CaIn2PdSe6 [Cm]; ML-r2SCAN + spin-orbit coupling; conduction spin splitting coefficient α 0.1731 eV Å
CsCdI3 [Im-3m]; ML-r2SCAN + spin-orbit coupling; conduction spin splitting coefficient α 0.0000 eV Å
LaYThO5 [Pnma]; ML-r2SCAN + spin-orbit coupling; conduction spin splitting coefficient α 0.0000 eV Å
Cs2CaZnP2 [Ibam]; ML-r2SCAN + spin-orbit coupling; conduction spin splitting coefficient α 0.0000 eV Å
Sr9Ca6S5O30 [C2/c]; ML-r2SCAN + spin-orbit coupling; conduction spin splitting coefficient α 0.0000 eV Å
Ra4ZrTi3B8O24 [I-4]; ML-r2SCAN + spin-orbit coupling; conduction spin splitting coefficient α 0.0669 eV Å
Sr8Al3BSe15 [P1]; ML-r2SCAN + spin-orbit coupling; conduction spin splitting coefficient α 0.0643 eV Å
ZnNb2V2O11 [Cm]; ML-r2SCAN + spin-orbit coupling; conduction spin splitting coefficient α 0.0652 eV Å
Cs2H2Mn2O7 [C2/c]; ML-r2SCAN + spin-orbit coupling; conduction spin splitting coefficient α 0.0000 eV Å
IrOBr [C2/m]; ML-r2SCAN + spin-orbit coupling; conduction spin splitting coefficient α 0.0000 eV Å
Na4HfO4 [P-1]; ML-r2SCAN + spin-orbit coupling; conduction spin splitting coefficient α 0.0000 eV Å
K3ZnCl5 [I4/mcm]; ML-r2SCAN + spin-orbit coupling; conduction spin splitting coefficient α 0.0000 eV Å
LiLaHf2N4 [Cmcm]; ML-r2SCAN + spin-orbit coupling; conduction spin splitting coefficient α 0.0000 eV Å
Si(OH)Br [C2/m]; ML-r2SCAN + spin-orbit coupling; conduction spin splitting coefficient α 0.0000 eV Å
Mg3Ti8ZnO20 [Pbam]; ML-r2SCAN + spin-orbit coupling; conduction spin splitting coefficient α 0.0000 eV Å
C10H11CoO3 [P2_1/m]; ML-r2SCAN + spin-orbit coupling; conduction spin splitting coefficient α 0.0000 eV Å
BiB4O6(OLi)3 [P-1]; ML-r2SCAN + spin-orbit coupling; conduction spin splitting coefficient α 0.0000 eV Å
Li3Y2BO6 [P-1]; ML-r2SCAN + spin-orbit coupling; conduction spin splitting coefficient α 0.0000 eV Å
Ag5AsO4 [Immm]; ML-r2SCAN + spin-orbit coupling; conduction spin splitting coefficient α 0.0000 eV Å
BaSn2O4 [Pnma]; ML-r2SCAN + spin-orbit coupling; conduction spin splitting coefficient α 0.0000 eV Å
Sc2Ti3N6 [C2/m]; ML-r2SCAN + spin-orbit coupling; conduction spin splitting coefficient α 0.0000 eV Å
CaYBiS4 [P2/m]; ML-r2SCAN + spin-orbit coupling; conduction spin splitting coefficient α 0.0000 eV Å
KAcMgBr6 [P-31c]; ML-r2SCAN + spin-orbit coupling; conduction spin splitting coefficient α 0.0000 eV Å
C26H26N2S4 [P1]; ML-r2SCAN + spin-orbit coupling; conduction spin splitting coefficient α 0.0495 eV Å
C8H8Cl2MoNO2 [P-1]; ML-r2SCAN + spin-orbit coupling; conduction spin splitting coefficient α 0.0000 eV Å
Na2Ag3(P2O7)2 [P2_1]; ML-r2SCAN + spin-orbit coupling; conduction spin splitting coefficient α 0.0753 eV Å
Sr(HPtO3)2 [P-1]; ML-r2SCAN + spin-orbit coupling; conduction spin splitting coefficient α 0.0000 eV Å
KBaYSi2O7 [P2_1/c]; ML-r2SCAN + spin-orbit coupling; conduction spin splitting coefficient α 0.0000 eV Å
Sr2BaSbBr3 [P4/mmm]; ML-r2SCAN + spin-orbit coupling; conduction spin splitting coefficient α 0.0000 eV Å
Ga28Ag7P23Se14S3 [P-4m2]; ML-r2SCAN + spin-orbit coupling; conduction spin splitting coefficient α 0.0640 eV Å
Ba3Er2O5I2 [P4/mmm]; ML-r2SCAN + spin-orbit coupling; conduction spin splitting coefficient α 0.0000 eV Å
Na2VF6 [Fm-3m]; ML-r2SCAN + spin-orbit coupling; conduction spin splitting coefficient α 0.0000 eV Å